Estimated by a model fitted to DFT

film of TiAl(110) on V$_6$Si$_5$(010) by ML-r²SCAN+rVV10 → work of separation 3.6 J/m2
film of CuAl(11-2) on Nb$_5$Se$_4$(100) by ML-r²SCAN+rVV10 → work of separation 1 J/m2
film of Hf$_3$Al$_3$C$_5$(0001) on TiTe$_2$(0001) by ML-r²SCAN+rVV10 → work of separation 1.6 J/m2
I4/mmm MoSi2(001) on I41/amd HfSiO4(110) by ML-r²SCAN+rVV10 (remark: this method failed a lab check: work of separation) → work of separation 1.1 J/m2
I4/mcm W5Si3(100) on Pm-3m MgAg(110) by ML-r²SCAN+rVV10 → work of separation 2.1 J/m2
film of Sn(100) on NbAs$_2$(20-1) by ML-r²SCAN+rVV10 → work of separation 1.4 J/m2
film of TaC(100) on TiSi$_2$(111) (Fddd) by ML-r²SCAN+rVV10 → work of separation 1.6 J/m2
film of TmIn$_3$(100) on MnIr(112) by ML-r²SCAN+rVV10 → work of separation 3.2 J/m2
film of LaS(100) on Ni$_3$S$_2$(10-11) by ML-r²SCAN+rVV10 → work of separation 2.1 J/m2
Pm-3m ThRh3(111) on C2/m MnPS3(001) by ML-r²SCAN+rVV10 (remark: this method failed a lab check: work of separation) → work of separation 1.8 J/m2
film of Au(111) on ZnF$_2$(101) by ML-r²SCAN+rVV10 (remark: this method failed a lab check: work of separation) → work of separation 0.5 J/m2
C2/m Ta2Te3(20-1) on Fm-3m Al(100) by ML-r²SCAN+rVV10 → work of separation 0.5 J/m2